compound; method; remark; result
Bi2MgO6 (100)/CdTe (100) interface; ML-r²SCAN+rVV10 with HSE06 band edges; -; ΔE_v (Bi2MgO6 relative to CdTe) -1.75 eV
LiI (100)/hexagonal BN (0001) interface, lattice match 2; ML-r²SCAN+rVV10 with HSE06 band edges; -; ΔE_v (LiI relative to BN) 0.69 eV
P63mc GaN(10-10) on R-3m Ba2NF(10-14); ML-r²SCAN+rVV10 with HSE06 band edges; -; ΔE_v (GaN relative to Ba2NF) -0.79 eV
Li3P (0001)/Cu2CdGeS4 (110) interface; ML-r²SCAN+rVV10 with HSE06 band edges; -; ΔE_v (Li3P relative to Cu2CdGeS4) 0.87 eV
I-4 ZnAl2Se4(100) on Fm-3m Mg2Si(111); ML-r²SCAN+rVV10 with HSE06 band edges; -; ΔE_v (ZnAl2Se4 relative to Mg2Si) -2.55 eV
cubic ZnS (110)/RbBr (110) interface; ML-r²SCAN+rVV10 with HSE06 band edges; -; ΔE_v (ZnS relative to RbBr) 1.22 eV
F-43m AlSb(110) on R-3m Ba3As2O8(01-12), fit 2; ML-r²SCAN+rVV10 with HSE06 band edges; -; ΔE_v (AlSb relative to Ba3As2O8) 3.91 eV
SnO2 (100)/CeO2 (111) interface; ML-r²SCAN+rVV10 with HSE06 band edges; -; ΔE_v (SnO2 relative to CeO2) -0.33 eV
RbDyS2 (10-14)/SrS (100) interface; ML-r²SCAN+rVV10 with HSE06 band edges; 4f levels left out; ΔE_v (RbDyS2 relative to SrS) 0.19 eV
CuInSe2 (103)/ScTaO4 (110) interface; ML-r²SCAN+rVV10 with HSE06 band edges; -; ΔE_v (CuInSe2 relative to ScTaO4) 3.33 eV
KPrTe2 (10-14)/SbI3 (01-12) interface; ML-r²SCAN+rVV10 with HSE06 band edges; 4f levels left out; ΔE_v (KPrTe2 relative to SbI3) 0.99 eV
RbLaO2 (10-14)/BaTe3 (100) interface, lattice match 2; ML-r²SCAN+rVV10 with HSE06 band edges; -; ΔE_v (RbLaO2 relative to BaTe3) -0.09 eV
Fmmm Cs2P3(111) on P-3m1 ZrSe2(0001); ML-r²SCAN+rVV10 with HSE06 band edges; -; ΔE_v (Cs2P3 relative to ZrSe2) 0.50 eV
CaF2 (111)/Zn2SnO4 (100) [spinel (110)] interface; ML-r²SCAN+rVV10 with HSE06 band edges; -; ΔE_v (CaF2 relative to Zn2SnO4) -3.16 eV
Cu3VS4 (110)/Gd2Ti2O7 (100) interface; ML-r²SCAN+rVV10 with HSE06 band edges; 4f levels left out; ΔE_v (Cu3VS4 relative to Gd2Ti2O7) 2.38 eV
BaO (100)/InGaZnO4 (11-20) interface; ML-r²SCAN+rVV10 with HSE06 band edges; -; ΔE_v (BaO relative to InGaZnO4) 0.73 eV
Ag2O (110)/NaNO3 (10-14) interface; ML-r²SCAN+rVV10 with HSE06 band edges; -; ΔE_v (Ag2O relative to NaNO3) 3.12 eV
LiCl (100)/SrS (100) interface; ML-r²SCAN+rVV10 with HSE06 band edges; -; ΔE_v (LiCl relative to SrS) -2.27 eV
Pm-3m CsBr(110) on Pm-3m Sr3BiN(110); ML-r²SCAN+rVV10 with HSE06 band edges; -; ΔE_v (CsBr relative to Sr3BiN) -4.67 eV
BiOF (001)/RbSmS2 (0001) interface; ML-r²SCAN+rVV10 with HSE06 band edges; 4f levels left out; ΔE_v (BiOF relative to RbSmS2) -3.94 eV
MnSe (100)/KMgH3 (100) interface; ML-r²SCAN+rVV10 with HSE06 band edges; -; ΔE_v (MnSe relative to KMgH3) 1.81 eV
Pa-3 ZnSe2(100) on Fm-3m LiH(100); ML-r²SCAN+rVV10 with HSE06 band edges; -; ΔE_v (ZnSe2 relative to LiH) -0.05 eV
CaMoO4 (001)/CuScS2 (11-20) interface; ML-r²SCAN+rVV10 with HSE06 band edges; -; ΔE_v (CaMoO4 relative to CuScS2) -3.66 eV
AlPO4 (0001)/RbSmS2 (10-14) interface; ML-r²SCAN+rVV10 with HSE06 band edges; 4f levels left out; ΔE_v (AlPO4 relative to RbSmS2) -2.89 eV